# Surrogate-model predictions for real and hypothetical materials (not first-principles results)

a-Al0.9Si0.1O1.55/1L-MoS2 stack by ML-r²SCAN with hybrid band edges (remark: a learned potential made the glass; this method failed a lab check) -> electron barrier 2.3 eV
a-Ge0.9Lu0.1O1.95/1L-WSe2 stack by ML-r²SCAN with hybrid band edges (remark: a learned potential made the glass; this method failed a lab check) -> electron barrier -0.1 eV
a-Dy0.6Mg0.4O0.95N0.24/4H-SiC stack by ML-r²SCAN with hybrid band edges (remark: a learned potential made the glass; this method failed a lab check; 4f levels left out) -> electron barrier -0.3 eV
a-Ti0.8Ho0.2O1.9/GaAs stack by ML-r²SCAN with hybrid band edges (remark: a learned potential made the glass; this method failed a lab check; 4f levels left out) -> electron barrier 0.8 eV
a-Mg0.8Si0.2O1.2/1L-MoSe2 stack by ML-r²SCAN with hybrid band edges (remark: a learned potential made the glass; this method failed a lab check) -> electron barrier 2.7 eV
a-Hf2Lu2O7/GaN stack by ML-r²SCAN with hybrid band edges (remark: a learned potential made the glass; this method failed a lab check) -> electron barrier 1.7 eV
amorphous Hf0.8Lu0.2O1.9 on InSb by ML-r²SCAN with hybrid band edges (remark: a learned potential made the glass; this method failed a lab check) -> electron barrier 3.3 eV
a-Si0.6Y0.4N1.2/Ga2AsSb stack by ML-r²SCAN with hybrid band edges (remark: a learned potential made the glass; this method failed a lab check) -> electron barrier 1.9 eV
a-BaO/InGaAs2 stack by ML-r²SCAN with hybrid band edges (remark: a learned potential made the glass; this method failed a lab check) -> electron barrier 1.8 eV
a-Ba0.5Zr0.5O1.29N0.14/1L-MoTe2 stack by ML-r²SCAN with hybrid band edges (remark: a learned potential made the glass; this method failed a lab check) -> electron barrier 2.7 eV
amorphous Ti0.9Si0.1O2 on InAlAs2 by ML-r²SCAN with hybrid band edges (remark: a learned potential made the glass; this method failed a lab check) -> electron barrier 0.5 eV
a-BO0.91N0.39/Ge stack by ML-r²SCAN with hybrid band edges (remark: a learned potential made the glass; this method failed a lab check) -> electron barrier 4.5 eV
amorphous Tm0.8Y0.2O1.5 on 4H-SiC by ML-r²SCAN with hybrid band edges (remark: a learned potential made the glass; this method failed a lab check; 4f levels left out) -> electron barrier -0.1 eV
a-Zr0.9Y0.1O1.95/SiGe stack by ML-r²SCAN with hybrid band edges (remark: a learned potential made the glass; this method failed a lab check) -> electron barrier 1.6 eV
a-SnSrO3/InGaSb2 stack by ML-r²SCAN with hybrid band edges (remark: a learned potential made the glass; this method failed a lab check) -> electron barrier 1.0 eV
amorphous Ti0.9Nb0.1O2.05 on monolayer WS2 by ML-r²SCAN with hybrid band edges (remark: a learned potential made the glass; this method failed a lab check) -> electron barrier 0.0 eV
a-B0.8Ta0.2O1.7/GaP stack by ML-r²SCAN with hybrid band edges (remark: a learned potential made the glass; this method failed a lab check) -> electron barrier 1.8 eV
a-Si0.8Nb0.2O2.1/Ga2AsSb stack by ML-r²SCAN with hybrid band edges (remark: a learned potential made the glass; this method failed a lab check) -> electron barrier 2.5 eV
amorphous Al0.6Nb0.4O1.9 on InGaSb2 by ML-r²SCAN with hybrid band edges (remark: a learned potential made the glass; this method failed a lab check) -> electron barrier 2.1 eV
a-Zr0.8Y0.2O1.9/GaN stack by ML-r²SCAN with hybrid band edges (remark: a learned potential made the glass; this method failed a lab check) -> electron barrier 1.4 eV
a-Al0.5Mg0.5O0.91N0.23/InGaP2 stack by ML-r²SCAN with hybrid band edges (remark: a learned potential made the glass; this method failed a lab check) -> electron barrier 1.5 eV
a-Lu0.6Si0.4O1.7/InGaAs2 stack by ML-r²SCAN with hybrid band edges (remark: a learned potential made the glass; this method failed a lab check) -> electron barrier 3.4 eV
amorphous Al0.8La0.2O1.5 on monolayer MoSe2 by ML-r²SCAN with hybrid band edges (remark: a learned potential made the glass; this method failed a lab check) -> electron barrier 2.3 eV
a-Al0.5Dy0.5O1.09N0.27/Ge stack by ML-r²SCAN with hybrid band edges (remark: a learned potential made the glass; this method failed a lab check; 4f levels left out) -> electron barrier 2.4 eV